Estimates from a network trained on simulations for possibly hypothetical materials (not simulated directly)

| Compound | Space group | Method | Colour CIELAB (L*) |
|---|---|---|---|
| orthorhombic Ge2LaNi5 | Immm, no. 71 | ML-r2SCAN meta-GGA | 79.4 |
| LaCdIn10Ga21 | Amm2 | ML-r2SCAN meta-GGA | 92.4 |
| hexagonal ordered V3Si0.25Sn0.75 | P6/mmm, no. 191 | ML-r2SCAN meta-GGA | 79.6 |
| tetragonal Ga4La3Ni2Sn | P4_2/mnm, no. 136 | ML-r2SCAN meta-GGA | 78.7 |
| tetragonal CaGa6Ir | P4/mmm, no. 123 | ML-r2SCAN meta-GGA | 78.2 |
| Ni3SbAs | P-6m2 | ML-r2SCAN meta-GGA | 78.1 |
| monoclinic AsIr2Se3Y6 | C2/m, no. 12 | ML-r²SCAN+rVV10 | 64.1 |
| tetragonal Ga2PtRhSc | P4/nmm, no. 129 | ML-r2SCAN meta-GGA | 78.6 |
| monoclinic CuPt5 | C2/m, no. 12 | ML-r2SCAN meta-GGA | 89.1 |
| tetragonal Ag2CuY | P4mm, no. 99 | ML-r2SCAN meta-GGA | 79.9 |
| tetragonal Ba6IrPt5Sr2 | P4/mmm, no. 123 | ML-r2SCAN meta-GGA | 70.6 |
| orthorhombic Ni2Rh2Si4Y3 | Immm, no. 71 | ML-r2SCAN meta-GGA | 74.3 |